At the ML-r²SCAN level, amorphous Si91Sn9 oxide (remark: a learned potential made the glass) shows a static relative permittivity ε$_r$ of 4.31. According to ML-r²SCAN, amorphous Zn47W29Si24 oxide (remark: a learned potential made the glass) has a static relative permittivity ε$_r$ of 9.2. At the ML-r²SCAN level, amorphous La$_{0.73}$Ta$_{0.15}$Ti$_{0.12}$O$_{1.71}$ (remark: a learned potential made the glass) shows a static relative permittivity ε$_r$ of 24.7. According to ML-r²SCAN, amorphous Se61W17Ge17Al5 oxide (remark: a learned potential made the glass) has a static relative permittivity ε$_r$ of 9.3. According to ML-r²SCAN, amorphous Hf$_{0.61}$B$_{0.29}$La$_{0.1}$O$_{1.805}$ (remark: a learned potential made the glass) has a static relative permittivity ε$_r$ of 15.4. According to ML-r²SCAN, B$_{0.68}$Ge$_{0.16}$Ti$_{0.16}$O$_x$ glass (remark: a learned potential made the glass) has a static relative permittivity ε$_r$ of 5.32. At the ML-r²SCAN level, amorphous Zr$_{0.38}$Ba$_{0.31}$Hf$_{0.22}$Al$_{0.09}$O$_{1.645}$ (remark: a learned potential made the glass) shows a static relative permittivity ε$_r$ of 16.9. At the ML-r²SCAN level, amorphous Si45Bi38Zr17 oxynitride with 11% N (remark: a learned potential made the glass) shows a static relative permittivity ε$_r$ of 14.7. According to ML-r²SCAN, amorphous Zn$_{0.08}$Ge$_{0.2}$Te$_{0.56}$Se$_{0.16}$ (remark: a learned potential made the glass) has a static relative permittivity ε$_r$ of 21.2. At the ML-r²SCAN level, amorphous hafnium silicon aluminum oxynitride (Si/(Hf+Si+Al) = 0.29, Al/(Hf+Si+Al) = 0.28, N/(N+O) = 0.05) (remark: a learned potential made the glass) shows a static relative permittivity ε$_r$ of 11.1. According to ML-r²SCAN, amorphous B$_{0.38}$Al$_{0.31}$Ge$_{0.31}$O$_{1.655}$ (remark: a learned potential made the glass) has a static relative permittivity ε$_r$ of 5.77. At the ML-r²SCAN level, amorphous Si–N (62 at.% Si and 38 at.% N, 2.971 g/cm3) (remark: a learned potential made the glass) shows a static relative permittivity ε$_r$ of 13.8. At the ML-r²SCAN level, amorphous Si$_{0.88}$Sr$_{0.12}$O$_{1.88}$ (remark: a learned potential made the glass) shows a static relative permittivity ε$_r$ of 5.09. According to ML-r²SCAN, amorphous W$_{0.48}$Si$_{0.4}$Ti$_{0.12}$O$_{2.48}$ (remark: a learned potential made the glass) has a static relative permittivity ε$_r$ of 7.6. At the ML-r²SCAN level, amorphous Hf$_{0.83}$Zn$_{0.17}$O$_{1.83}$ (remark: a learned potential made the glass) shows a static relative permittivity ε$_r$ of 18.8. At the ML-r²SCAN level, amorphous Al$_{0.52}$La$_{0.35}$Ti$_{0.13}$O$_{1.565}$ (remark: a learned potential made the glass) shows a static relative permittivity ε$_r$ of 16.0. At the ML-r²SCAN level, amorphous Sn$_{0.33}$Ge$_{0.11}$Te$_{0.56}$ (remark: a learned potential made the glass) shows a static relative permittivity ε$_r$ of 39.9. According to ML-r²SCAN, amorphous Al$_{0.96}$La$_{0.04}$O$_{1.5}$ (remark: a learned potential made the glass) has a static relative permittivity ε$_r$ of 9.3. At the ML-r²SCAN level, amorphous silicon aluminum boron oxynitride (Al/(Si+Al+B) = 0.41, B/(Si+Al+B) = 0.14, N/(N+O) = 0.36) (remark: a learned potential made the glass) shows a static relative permittivity ε$_r$ of 7.04. At the ML-r²SCAN level, amorphous Ge22Se60Te18 (remark: a learned potential made the glass) shows a static relative permittivity ε$_r$ of 10.6. At the ML-r²SCAN level, amorphous hafnium silicon aluminum oxynitride (Si/(Hf+Si+Al) = 0.38, Al/(Hf+Si+Al) = 0.06, N/(N+O) = 0.23) (remark: a learned potential made the glass) shows a static relative permittivity ε$_r$ of 13.4. According to ML-r²SCAN, amorphous Pb$_{0.85}$Zn$_{0.15}$O (remark: a learned potential made the glass) has a static relative permittivity ε$_r$ of 18.7. At the ML-r²SCAN level, amorphous Ti68Ge26Ta6 oxide (remark: a learned potential made the glass) shows a static relative permittivity ε$_r$ of 19.4. At the ML-r²SCAN level, amorphous zirconium hafnium oxynitride (Hf/(Zr+Hf) = 0.42, N/(N+O) = 0.47) (remark: a learned potential made the glass) shows a static relative permittivity ε$_r$ of 27.7.